crystal & symmetry & method & binding energy of the hole polaron [meV] \\
\hline
Hg1 Mg3 Te4 & No. 115 & ML-r²SCAN+rVV10 and r²SCAN & 30 \\
Ba1 Na1 O1 S2 Y1 & No. 63 & ML-r²SCAN+rVV10 and r²SCAN & 122 \\
Li4 O8 Si1 Sn1 Zn2 & No. 31 & ML-DFT-r2SCAN & 384 \\
Ge3 Se8 Zn2 & No. 12 & ML-DFT-r2SCAN & 23.8 \\
Ag47 S24 Tl1 & No. 10 & ML-DFT-r2SCAN & 26.6 \\
CdGaAsSe & R3m & ML-DFT-r2SCAN & 9.6 \\
CaAl2O4 & Fd-3m & ML-DFT-r2SCAN & 392 \\
Ba5In2Ge2Te6Se4 & P-1 & ML-r²SCAN+rVV10 and r²SCAN & 38 \\
S1 Se4 Sr5 & No. 71 & ML-r²SCAN+rVV10 and r²SCAN & 61 \\
Cd1 Pb2 Se4 Zn1 & No. 4 & ML-r²SCAN+rVV10 and r²SCAN & 25.7 \\
O4 Pd1 Sc2 & No. 130 & ML-DFT-r2SCAN & 211 \\
Na2ZnSn4GeO11 & C2/c & ML-DFT-r2SCAN & 271 \\
Al2 Mg1 N6 O7 & No. 31 & ML-DFT-r2SCAN & 371 \\
BaSeN2 & P-421m & ML-r²SCAN+rVV10 and r²SCAN & 107 \\
Cu1 S1 Sc1 Te1 & No. 14 & ML-r²SCAN+rVV10 and r²SCAN & 14.5 \\
Al2 N3 Sc1 & No. 9 & ML-DFT-r2SCAN & 201 \\
Al1 Fe3 La1 O9 & No. 167 & ML-DFT-r2SCAN & 94 \\
sodium metasilicate & No. 19 & ML-DFT-r2SCAN & 493 \\
Gd2Pd2O7 & Fd-3m & ML-DFT-r2SCAN & 74 \\
K2PdSe2 & Cmc21 & ML-DFT-r2SCAN & 47 \\
HgSeS3 & P31 & ML-r²SCAN+rVV10 and r²SCAN & 42 \\
Ba2 Br3 I1 & No. 164 & ML-DFT-r2SCAN & 102 \\
Ca3 Ge2 Li4 N6 & No. 12 & ML-DFT-r2SCAN & 155 \\
NaI3O8 & P-4 & ML-DFT-r2SCAN & 248 \\